Estimated by a model fitted to DFT

Crystal, Symmetry, System, Functional, Remark, Result
monoclinic HfO2, P21/c, W on Hf's site next to W on Hf's site, ML-predicted HSE06, shallow levels aren't counted, transition level below conduction band (+1/0) 2.12 eV
wurtzite ZnO, P63mc, "N on O's site next to interstitial vanadium (V, which isn't a vacancy)", ML-predicted HSE06, shallow levels aren't counted, transition level below conduction band (+2/+1) 0.71 eV
alpha-quartz silicon(IV) oxide, -, germanium-lutetium pair (Ge_{Si}–Lu_{Si}), ML-estimated HSE06, shallow levels aren't counted, transition level below conduction band (+1/0) 7 eV
germanium (Ge), -, carbon-potassium pair (Cᵢ–Kᵢ), ML-predicted HSE06, shallow levels aren't counted, transition level below conduction band (+1/0) 0.3 eV
h-BN, P63/mmc, N on B's site next to interstitial Na, ML-predicted HSE06, shallow levels aren't counted, transition level below conduction band (+2/+1) 5.22 eV
beta-gallium sesquioxide, -, carbon-zirconium pair (C_{Ga}–Zr_{Ga}), ML-predicted HSE06, shallow levels aren't counted, transition level below conduction band (+2/0) 0.21 eV
2H-WSe2, P63/mmc, Sr on W's site next to interstitial O, ML-estimated HSE06, shallow levels aren't counted, transition level below conduction band (0/-1) 0.76 eV
cubic Sc2O3, Ia-3, Zn on Sc's site next to interstitial Cu, surrogate HSE06, shallow levels aren't counted, transition level below conduction band (+2/+1) 4.92 eV
wurtzite beryllium monoxide, -, gallium-cobalt pair (Ga_{Be}–Coᵢ), surrogate HSE06, shallow levels aren't counted, transition level below conduction band (+1/0) 3.47 eV
hafnium zirconate (HfZrO₄), Pc, "beryllium-magnesium pair (Be_{Zr}–Mg_{Zr}), an ordered alloy", estimated HSE06, shallow levels aren't counted, transition level below conduction band (-2/-4) 3.59 eV
aluminium nitride (AlN), -, aluminum-silicon pair (Al_{N}–Si_{Al}), ML-estimated HSE06, shallow levels aren't counted, transition level below conduction band (+5/+3) 4.28 eV
bixbyite In2O3, Ia-3, vacancy of In next to interstitial K, estimated HSE06, shallow levels aren't counted, transition level below conduction band (+1/-2) 0.97 eV
diamond cubic Si, Fd-3m, Au on Si's site next to Au on Si's site, estimated HSE06, shallow levels aren't counted, transition level below conduction band (+1/0) 1.07 eV